# Properties predicted by machine learning for possibly hypothetical materials

With ML-DD-r2SCANH, we obtain for FeCrO4Cl in #12 an excess of the least direct gap over the band gap by DD-r2SCANH of 0.04 eV. With ML-DD-r2SCANH with spin-orbit coupling, we obtain for Rb3TlTe2O8 in #164 an excess of the least direct gap over the band gap by DD-r2SCANH of 0.33 eV. With ML-DD-r2SCANH with spin-orbit coupling, we obtain for Sb3AsS6 in Pmc21 an excess of the least direct gap over the band gap by DD-r2SCANH of 0.05 eV. Calculations on SrMnO2 in #186 with ML-DD-r2SCANH with spin-orbit coupling yield an excess of the least direct gap over the band gap by DD-r2SCANH of 0.03 eV. With ML-DD-r2SCANH with spin-orbit coupling, we obtain for Rb3TaTe4 in #62 an excess of the least direct gap over the band gap by DD-r2SCANH of 0.01 eV. Calculations on Al2In18Sb9P11 in #15 with ML-DD-r2SCANH with spin-orbit coupling yield an excess of the least direct gap over the band gap by DD-r2SCANH of 0.00 eV. With ML-DD-r2SCANH with spin-orbit coupling, we obtain for ZnAl2SiN4 in #7 an excess of the least direct gap over the band gap by DD-r2SCANH of 0.12 eV. With ML-DD-r2SCANH with spin-orbit coupling, we obtain for CsLa7Hf3Mg3O20 in F222 an excess of the least direct gap over the band gap by DD-r2SCANH of 0.03 eV. With ML-DD-r2SCANH with spin-orbit coupling, we obtain for WYO2(O2) in #8 an excess of the least direct gap over the band gap by DD-r2SCANH of 0.11 eV. Calculations on Na5AmO6 in #12 with ML-DD-r2SCANH with spin-orbit coupling yield an excess of the least direct gap over the band gap by DD-r2SCANH of 0.02 eV. Calculations on LaBiMg6O9 in #2 with ML-DD-r2SCANH with spin-orbit coupling yield an excess of the least direct gap over the band gap by DD-r2SCANH of 0.10 eV. With ML-DD-r2SCANH with spin-orbit coupling, we obtain for YSbSi2Ge8Te6 in P3 an excess of the least direct gap over the band gap by DD-r2SCANH of 0.16 eV. With ML-DD-r2SCANH with spin-orbit coupling, we obtain for BaNiO2 in #152 an excess of the least direct gap over the band gap by DD-r2SCANH of 0.03 eV. With ML-DD-r2SCANH with spin-orbit coupling, we obtain for LiHgPO4 in Cm an excess of the least direct gap over the band gap by DD-r2SCANH of 0.50 eV. With ML-DD-r2SCANH with spin-orbit coupling, we obtain for SrBaBN2H in #62 an excess of the least direct gap over the band gap by DD-r2SCANH of 0.09 eV. With ML-DD-r2SCANH, we obtain for BeAlGeN3 in P21 an excess of the least direct gap over the band gap by DD-r2SCANH of 0.01 eV. Calculations on SiI2 in #166 with ML-DD-r2SCANH with spin-orbit coupling yield an excess of the least direct gap over the band gap by DD-r2SCANH of 0.04 eV. With ML-DD-r2SCANH with spin-orbit coupling, we obtain for Cu2ZnSiSeS3 in Pc an excess of the least direct gap over the band gap by DD-r2SCANH of 0.00 eV. With ML-DD-r2SCANH with spin-orbit coupling, we obtain for LiSr3GaAs2Se2 in #10 an excess of the least direct gap over the band gap by DD-r2SCANH of 0.00 eV. Calculations on ZnAl2SnN4 in #121 with ML-DD-r2SCANH with spin-orbit coupling yield an excess of the least direct gap over the band gap by DD-r2SCANH of 0.00 eV. With ML-DD-r2SCANH with spin-orbit coupling, we obtain for PbZnCo2O5 in #5 an excess of the least direct gap over the band gap by DD-r2SCANH of 0.07 eV. With ML-DD-r2SCANH with spin-orbit coupling, we obtain for TiGaFeCuO6 in #15 an excess of the least direct gap over the band gap by DD-r2SCANH of 0.04 eV. Calculations on Cs2AgAlBr6 in #225 with ML-DD-r2SCANH with spin-orbit coupling yield an excess of the least direct gap over the band gap by DD-r2SCANH of 0.01 eV. With ML-DD-r2SCANH with spin-orbit coupling, we obtain for gamma-Ba4Ta2O9 in #176 an excess of the least direct gap over the band gap by DD-r2SCANH of 0.03 eV. Calculations on Rb8Zr4Zn4Te3Se9S4 in P-1 with ML-DD-r2SCANH with spin-orbit coupling yield an excess of the least direct gap over the band gap by DD-r2SCANH of 0.02 eV. Calculations on KNaSe in #143 with ML-DD-r2SCANH with spin-orbit coupling yield an excess of the least direct gap over the band gap by DD-r2SCANH of 0.00 eV. With ML-DD-r2SCANH with spin-orbit coupling, we obtain for Ca3Te2SeO9 in #14 an excess of the least direct gap over the band gap by DD-r2SCANH of 0.05 eV. With ML-DD-r2SCANH with spin-orbit coupling, we obtain for Ca12Bi7Si12SbO48 in R-3 an excess of the least direct gap over the band gap by DD-r2SCANH of 0.03 eV. Calculations on LiCu2PO4 in #31 with ML-DD-r2SCANH with spin-orbit coupling yield an excess of the least direct gap over the band gap by DD-r2SCANH of 0.27 eV. With ML-DD-r2SCANH with spin-orbit coupling, we obtain for Cu2ZnGeSeTe3 in #1 an excess of the least direct gap over the band gap by DD-r2SCANH of 0.03 eV. With ML-DD-r2SCANH with spin-orbit coupling, we obtain for B4As3P in #25 an excess of the least direct gap over the band gap by DD-r2SCANH of 0.42 eV. Calculations on Li3LuF6 in #146 with ML-DD-r2SCANH with spin-orbit coupling yield an excess of the least direct gap over the band gap by DD-r2SCANH of 0.01 eV.